## YCoSeO6 [P-31c, trigonal], (10-10) surface plane, from the bulk band edges
ML-r²SCAN+U results
IP: 7.19 eV

## Sr2CrNpO6 (strontium chromium neptunium oxide) [P-1, triclinic], (101) surface plane, from the bulk band edges
ML-HSE06 results
IP: 4.39 eV

## InF4 (indium fluoride) [C2/c, monoclinic], (001) surface plane, from the bulk band edges
ML-r²SCAN+U+rVV10 results
IP: 10.92 eV

## Ca3SeS2 [Immm, orthorhombic], (001) surface plane, from the bulk band edges
ML-HSE06 results
IP: 5.26 eV

## Ba2SrCuF8 [Cmc21], (110) surface, from the bulk band edges
ML-HSE06 results
IP: 7.05 eV

## CrMoF6 (chromium molybdenum fluoride) [R-3, rhombohedral], (3-1-21) surface plane, from the bulk band edges
ML-r²SCAN+U results
IP: 7.26 eV

## Ti4H4BrLiN2O3 [P2_1/c, monoclinic], (010) surface plane, from the bulk band edges
ML-r²SCAN+rVV10 results
IP: 5.17 eV

## MgGa2SnAs4 (magnesium gallium tin arsenide) [I-42m, tetragonal], (110) surface plane, from the bulk band edges
ML-r²SCAN+rVV10 results
IP: 5.22 eV

## olivine-type NaSmGeO4, (001) surface plane, from the bulk band edges
ML-r2SCAN results
remark: 4f levels left out
IP: 6.49 eV

## SrHfScO5 (strontium hafnium scandium oxide) [C2/c, monoclinic], (100) surface plane, from the bulk band edges
ML-HSE06 results
IP: 6.49 eV

## aluminium telluride [P3m1, trigonal], (01-13) surface plane, from the bulk band edges
ML-HSE06 results
IP: 5.55 eV

## YNi3O6 [C2/m], (10-1) surface, from the bulk band edges
ML-r²SCAN+U results
IP: 5.64 eV

## BaAu2F12 (barium gold fluoride) [P-43m, cubic], (210) surface plane, from the bulk band edges
ML-r2SCAN results
IP: 9.84 eV

## Zn2MnSe3 (zinc manganese selenide) [Cc, monoclinic], (111) surface plane, from the bulk band edges
ML-r²SCAN+rVV10 results
IP: 5.98 eV

## Pb2Ti7O16 (lead titanium oxide) [I4_1/amd, tetragonal], (100) surface plane, from the bulk band edges
ML-r2SCAN results
IP: 6.19 eV

## SrAgTaS4 (strontium silver tantalum sulfide) [P2_1/m, monoclinic], (20-3) surface plane, from the bulk band edges
ML-HSE06 results
IP: 6.37 eV

## Al2GaCuTe2S3 [I-42d, tetragonal], (110) surface plane, from the bulk band edges
ML-HSE06 results
IP: 6.01 eV

## InS2 (indium sulfide) [C2/m, monoclinic], (11-2) surface plane, from the bulk band edges
ML-r²SCAN+rVV10 results
IP: 6.06 eV

## inverse trirutile Mn2TeO6 [P4_2/mnm, tetragonal], (001) surface plane, from the bulk band edges
ML-HSE06 results
IP: 6.51 eV

## ZnSb2 (zinc antimonide) [Pna2_1, orthorhombic], (100) surface plane, from the bulk band edges
ML-HSE06 results
IP: 4.75 eV

## Ba4Zr3S10 (barium zirconium sulfide) [I4/mmm, tetragonal], (114) surface plane, from the bulk band edges
ML-HSE06 results
IP: 5.26 eV

## K2Zn13S14 (potassium zinc sulfide) [P-4m2, tetragonal], (112) surface plane, from the bulk band edges
ML-HSE06 results
IP: 6.08 eV

## CaMg5As4 [P-3m1], (10-12) surface, from the bulk band edges
ML-HSE06 results
IP: 4.15 eV

## hexagonal europium(III) hydroxide, (11-20) surface plane, from the bulk band edges
ML-r²SCAN+rVV10 results
IP: 5.57 eV

## Ni(SbO)2(PO4)2 [P2_1/c, monoclinic], (010) surface plane, from the bulk band edges
ML-HSE06 results
IP: 7.93 eV

## magnesium nitride [Pc, monoclinic], (10-1) surface plane, from the bulk band edges
ML-r2SCAN results
IP: 4.18 eV

## AgCuF3 (silver copper fluoride) [P2_1/c, monoclinic], (010) surface plane, from the bulk band edges
ML-HSE06 results
IP: 7.71 eV

## Li3BiMnO6 (lithium bismuth manganese oxide) [C2, monoclinic], (001) surface plane, from the bulk band edges
ML-r²SCAN+U results
IP: 6.09 eV

## CaIn10O16 (calcium indium oxide) [R3m, rhombohedral], (11-23) surface plane, from the bulk band edges
ML-r2SCAN results
IP: 6.30 eV

## strontium magnesium tantalate [P-3m1, trigonal], (0001) surface plane, from the bulk band edges
ML-r2SCAN results
IP: 4.12 eV

## LaScOS2 [Pca21], (110) surface, from the bulk band edges
ML-HSE06 results
IP: 6.12 eV

## intermetallic Ti2Pd2AlBi [I-42d, tetragonal], (101) surface plane, from the bulk band edges
ML-HSE06 results
IP: 4.38 eV